# Machine-learning estimates

formula & space group & system & functional & remark & result \\
\hline
non-crystalline SiO2-TiO2 (molar ratio 59:41) & - & - & ML-r2SCAN with HSE06's shift & a learned potential made the glass; this method failed a lab check & estimated Tauc gap 4.65 eV \\
Ba3CeCr2O9 & C2 & - & ML-DD-RSH-CAM with spin-orbit coupling & - & estimated energy gap 3.14 eV \\
Cu2Sb on InAlAs2(110) & - & - & ML-r2SCAN & - & specific interface energy γ_i 0.63 J/m^2 \\
calcium magnesium oxide (CaMgO2) & No. 65 & - & ML-HSE06 & - & ε_∞ 3.19 \\
Li6SeF12 & No. 146 & - & ML-r2SCAN & - & modulus of rigidity (G) 20.3 GPa \\
amorphous Sn0.9P0.1O2.05/GaN insulator-semiconductor interface & - & - & ML-r2SCAN with hybrid band edges & a learned potential made the glass; this method failed a lab check & conduction band offset E_c(Sn0.9P0.1O2.05) − E_c(GaN) -0.93 eV \\
non-crystalline Ge39Te37Ga17Sb7 & - & - & ML-r2SCAN & a learned potential made the glass & static dielectric constant 23.5 \\
magnesium yttrium manganese oxide (Mg2YMn3O8) & No. 123 & at 300 K & ML-r2SCAN+U & - & phonon thermal conductivity of the isotopically pure crystal 9.4 W/(m·K) \\
hexagonal Re (10-10) deposited on hexagonal Si3N4 (10-10), coincidence cell 2 & - & - & ML-r2SCAN+rVV10 with HSE06 band edges & this method failed a lab check & Schottky barrier to the conduction band 3.58 eV \\
Ba3RuO5 & R-3m & (0001) surface & ML-r2SCAN & - & valence band maximum below the vacuum level 1.56 eV \\
vanadium nickel antimonide (V2Ni9Sb) & No. 123 & - & ML-r2SCAN & - & ħω_p 2.31 eV \\
Cs8Tl16InB7S24 & P32 & - & ML-r2SCAN+rVV10 & - & bulk modulus B 18.8 GPa \\
NaMo(SO4)2·H2O & No. 154 & - & ML-HSE06 & - & ε_∞ 2.61 \\
Zr3In–CdS (0001) interface & - & - & ML-r2SCAN & - & specific interface energy γ_i -1.24 J/m^2 \\
amorphous ZrO2 with a Ti3Lu overlayer & - & - & ML-r2SCAN & a learned potential made the glass & work of adhesion W_ad for rigid separation 4.67 J/m^2 \\
amorphous Si60Ta26Y14 oxynitride with 19% N & - & - & ML-HSE06 & a learned potential made the glass & estimated bandgap with tail states 3.95 eV \\
Fe3Si2O9 & No. 146 & - & ML-r2SCAN+U and PBEsol+U & - & static relative permittivity 15.0 \\
Ti5AgAl4 & Pcca & - & ML-r2SCAN & - & estimated energy gap 0.00 eV \\
In0.125Ga0.875As0.625P0.375/InxGa1−xP (x = 0.6875) heterostructure, coherently strained to (001)-oriented Al0.0625Ga0.9375As & - & - & ML-HSE06 + spin-orbit coupling & this method failed a lab check & conduction band offset E_c(In0.6875Ga0.3125P) − E_c(In0.125Ga0.875As0.625P0.375) -0.09 eV \\
Hg3Te2Se & No. 119 & - & ML-HSE06 & - & estimated energy gap 0.00 eV \\
non-crystalline Te56Se23Ti21 & - & - & ML-r2SCAN+rVV10 & a learned potential made the glass & E 24.4 GPa \\
lanthanum hafnium zirconium oxide (LaHfZrO5) & No. 44 & - & ML-HSE06 with spin-orbit coupling where it matters & - & electron effective mass 1.19 mₑ \\
BaPd2As2 & I4/mmm & - & ML-r2SCAN & - & ρ(300 K) 35.4 μΩ·cm \\
cesium lithium tantalum arsenide (Cs4Li3TaAs4) & No. 121 & (1 0 2)-oriented surface & ML-r2SCAN+rVV10 & - & valence band maximum below the vacuum level 2.53 eV \\